Sc2Sb–AlGaN2(000-1) interface; ML-r2SCAN meta-GGA; interface energy -0.71 J/m²
NiSi2–α-Ga2O3(11-20) interface; ML-r2SCAN meta-GGA; interface energy -1.22 J/m²